Surrogate-model predictions

When amorphous In30Sn26Zn23Al21 oxide is calculated with ML-r2SCAN+rVV10 (remark: a learned potential made the glass), the formation energy per atom (E_form) is -2.0 eV/atom.

We ran ML-r2SCAN+D3 on Si28Te72 glass (remark: a learned potential made the glass) and found that its predicted electronic gap not counting tail states is 1.3 eV.

We ran ML-r2SCAN+rVV10 with HSE06 band edges on Pm-3m RbMnF3(110) on Cmcm Ta3N5(001) and found that its band offset VBM(film) − VBM(substrate) is -1.3 eV.

We ran ML-r2SCAN+rVV10 on Ag29Se71 glass (remark: a learned potential made the glass) and found that its Young's modulus of elasticity is 28 GPa.

When CoSi2Sn2 (Pmmn, orthorhombic) is calculated with ML-r²SCAN, the formation energy is 0.0 eV/atom.

When HfGeSiO6 (P42nm) is calculated with ML-r2SCAN+U, the effective mass of electrons is 0.8 m_0.

We ran ML-HSE on F substituting for S in SSeSi (P2_1/c, monoclinic) (remark: further charges may be stable) and found that its transition level ε(+1/0) measured from the VBM is 1.6 eV.

When a crystalline Hf3TcC4 gate on a-ZrO2 is calculated with ML-r²SCAN (remark: a learned potential made the glass; this method failed a lab check), the metal gate effective work function is 4.0 eV.